ZrRuSi/AlP(001) interface by ML-r²SCAN with HSE06 band edges (remark: this method failed a lab check) => electron barrier height 0.5 eV
Mg2Pd3O8 [C2/m, monoclinic] by ML-DFT-r2SCAN => ε(0) 11
hexagonal Cr2AlC(0001)/cubic YN(100) interface by ML-r²SCAN+rVV10 (remark: this method failed a lab check) => separation work 2.3 J/m2
ZrZn3 (001) [P21/m, monoclinic] by ML-rev-vdW-DF2 => work function 4.4 eV
Li4HfS4 [Pmmn, orthorhombic] by ML-DFT-HSE06 => ε_inf 3.7
rock salt-type ScN(001) with an Al3Sc(111) overlayer by ML-r²SCAN+rVV10 with HSE06 band edges => electron barrier height -0.4 eV
Pd9Zn3B [P4mm, tetragonal] by ML-DFT-r2SCAN => orientation-averaged linear expansion coefficient α(300 K) 13 ×10⁻⁶ K⁻¹
cubic Si(110)/hexagonal BaNiO3(11-20) heterojunction by ML-r²SCAN+rVV10 with HSE06 band edges => Ev(Si) - Ev(BaNiO3) 2.3 eV
ZrRh3/GaN(000-1) interface by ML-DFT-r2SCAN => interfacial energy 1.2 J/m2
Ag5Ge [Cmmm, orthorhombic] by ML-DFT-r2SCAN => Drude plasma energy ħΩ_p 6.8 eV
Sc3WO6 [P-3m1, trigonal] by ML-r²SCAN+U (remark: without LO-TO splitting) => highest-frequency Γ mode without LO–TO splitting 684 cm-1
junction between β-Ga2O3 and β-Al0.75In0.5Ga0.75O3, strained to β-Al0.25In0.25Ga1.5O3 (010) by an ML model of a dielectric-dependent hybrid + SOC (remark: this method failed a lab check) => Ec(β-Al0.75In0.5Ga0.75O3) - Ec(β-Ga2O3) 0.0 eV
melt-quenched amorphous Ge73Te8Se19 (at.%) by ML-r²SCAN+rVV10 (remark: a learned potential made the glass) => density 5.1 g cm⁻³
Mg2B24C [P-4n2, tetragonal], interstitial hydrogen atom by ML-DD-RSH-CAM (remark: further charges may be stable) => ε(0/-) − Ev 2.8 eV
indium(III) selenide [Cc, monoclinic], magnesium at the indium position, optimal growth conditions for forming the defect by ML-r²SCAN+rVV10 with HSE06 band edges (remark: further charges may be stable) => formation energy with the Fermi level at midgap 0.6 eV
W2CP [P63/mmc, hexagonal], C–P antisite pair, charge: 0 by ML-DFT-r2SCAN => defect formation energy E_form of a closely spaced antisite pair 3.2 eV